Estimates for ideal, clean interfaces

ML-estimated r2SCAN+rVV10 predicts that a film of V3Sb(110) (Pm-3n) on Mo3Te4(01-12) (R-3) has an ideal work of separation (W_sep) of 3.02 J/m2. ML-estimated r2SCAN+rVV10 gives R-3m Bi2Te3(0001) on Immm LiC(112) an ideal work of separation (W_sep) of 0.33 J/m2.